Machine-learning estimates, not calculations

F on O's site next to Ti on Ce's site in ceria (CeO2) in Fm-3m was studied in ML-estimated HSE (remark: shallow levels aren't counted), where its (2+/+) CTL above the VBM equals 0.62 eV.

A complex of Si-site Sn and the Si vacancy in beta-Si3N4 was studied in ML-predicted HSE (remark: shallow levels aren't counted), where its (+/0) CTL above the VBM equals 0.38 eV.

Within surrogate HSE, a complex of Ti-site Fe and Sr-site Hf in antiferrodistortive TiSrO3 (remark: shallow levels aren't counted) is found to have a (3+/2+) CTL above the VBM of 0.74 eV.

Within surrogate HSE, a complex of Hf-site Ta and a N interstitial defect in o-HfO2 in Pca2_1 (remark: shallow levels aren't counted) is found to have a (2-/3-) CTL above the VBM of 5.43 eV.

A complex of a substitutional Si impurity and a N interstitial defect in C in Fd-3m was studied in estimated HSE (remark: shallow levels aren't counted), where its (+/0) CTL above the VBM equals 1.77 eV.

A complex of Al-site Ag and Al-site Ti in wurtzite AlN was studied in ML-HSE (remark: shallow levels aren't counted), where its (-/2-) CTL above the VBM equals 4.61 eV.

Within ML-predicted HSE, a complex of Ga-site Nb and Ga-site W in wurtzite GaN in P6_3mc (remark: shallow levels aren't counted) is found to have a (2+/+) CTL above the VBM of 2.17 eV.

Within ML-HSE, a complex of Ti-site Ca and Ti-site K in anatase TiO2 in I4_1/amd (remark: shallow levels aren't counted) is found to have a (-/3-) CTL above the VBM of 1.53 eV.

Within estimated HSE, a complex of Si-site Zn and the O vacancy in low quartz (SiO2) (remark: shallow levels aren't counted) is found to have a (-/2-) CTL above the VBM of 5.16 eV.

Ti on Al's site next to a vacancy of As in zinc-blende AlAs in F-43m was studied in surrogate HSE (remark: shallow levels aren't counted), where its (0/-) CTL above the VBM equals 1.49 eV.

Within surrogate HSE, a complex of a substitutional Mo impurity and a N interstitial defect in diamond-cubic Ge in Fd-3m (remark: shallow levels aren't counted) is found to have a (+/0) CTL above the VBM of 0.65 eV.

Within surrogate HSE, a complex of the Ge vacancy and a Li interstitial defect in tetragonal GeO2 (remark: shallow levels aren't counted) is found to have a (0/2-) CTL above the VBM of 1.27 eV.

Within ML-predicted HSE, Ga on F's site next to Zn on Ca's site in CaF2 in Fm-3m (remark: shallow levels aren't counted) is found to have a (0/-) CTL above the VBM of 5.56 eV.

A complex of Zr-site B and O-site Cl in monoclinic ZrO2 was studied in estimated HSE (remark: shallow levels aren't counted), where its (-/2-) CTL above the VBM equals 5.04 eV.

Within ML-predicted HSE, a complex of Zr-site In and a N interstitial defect in ZrHfO4 in Pc (ordered arrangement of the alloy atoms) (remark: shallow levels aren't counted) is found to have a (2+/+) CTL above the VBM of 1.44 eV.

A complex of Al-site Ge and Al-site Sn in corundum (Al2O3) was studied in surrogate HSE (remark: shallow levels aren't counted), where its (2-/4-) CTL above the VBM equals 7.93 eV.